Machine-learning estimates, not calculations

- wurtzite AlN in P63mc, As at a site normally held by N with a single C atom replacing N as its nearest neighbour: ML-HSE06 energy lowering upon pairing, As_N(+3) + C_N(+1) → As_N–C_N(+4) 1.46 eV